Surrogate-model predictions

At the ML-estimated r2SCAN level, Sn on Si moving with a neighbouring V_Si [+1] in SiC (4H) shows a migration enthalpy of 6.35 eV.

At the ML-estimated HSE06 level, a nearest-neighbor pair of tungsten in place of one hafnium atom and cadmium replacing a hafnium atom in o-HfO2 (space group Pca21) (remark: shallow levels aren't counted) shows a E_C − ε(-2/-3) of 0.98 eV.

According to ML-estimated r2SCAN, chromium hopping via vacancies in Co (space group P63/mmc) (hcp, on Co's site, paired with a vacancy of Co) has a migration barrier of 0.77 eV.

According to surrogate HSE06, a Cu atom at an interstitial site beside B on the In site in zinc-blende InP (space group F-43m) has a binding energy of the complex formed via B_In(0) + Cu_i(+1) → B_In–Cu_i(+1) of 0.19 eV.